# Surrogate-model predictions (not first-principles results)

ML-HSE run on Ge3MoN3 in P6_3/mmc finished: estimated band gap E_g = 0.00 eV
ML-HSE run on Ga2Ti2O7 in P2/m finished: estimated band gap E_g = 4.34 eV
ML-HSE run on BaCeBr6 in C2/m finished: estimated band gap E_g = 2.30 eV
an ML model of an optimally tuned hybrid with spin-orbit coupling run on RbCu2VSeS3 in Ama2 finished: estimated band gap E_g = 2.49 eV
ML-HSE run on Se2NpIr3O12 in R-3m finished: estimated band gap E_g = 0.03 eV
ML-DD-r²SCANH with spin-orbit coupling run on Zn2Hf(CN2)N2 in P-3m1 finished: estimated band gap E_g = 3.49 eV
ML-HSE run on GeSiH3 in P-3 finished: estimated band gap E_g = 2.02 eV
ML-HSE run on Mn6O5F7 in P4/mmm finished: estimated band gap E_g = 1.57 eV
ML-HSE run on CrFe3O6 in P2_1/c finished: estimated band gap E_g = 2.78 eV
ML-HSE run on LiMnSnO4Co in P-1 finished: estimated band gap E_g = 2.30 eV
ML-HSE run on H7C3N3O3 in P-3m1 finished: estimated band gap E_g = 4.94 eV
ML-HSE run on H17C20Br2N5Cl2O4 in P-1 finished: estimated band gap E_g = 3.17 eV
ML-HSE run on SrCa7V7TiO23 in P1 finished: estimated band gap E_g = 1.48 eV
ML-HSE run on K3TaTe4 in Pmn21 finished: estimated band gap E_g = 2.21 eV
ML-HSE run on La5AgSi3 in P6_3/mcm finished: estimated band gap E_g = 0.00 eV
ML-HSE06 with spin-orbit coupling run on Li2BaS2 in I4/mmm finished: estimated band gap E_g = 2.98 eV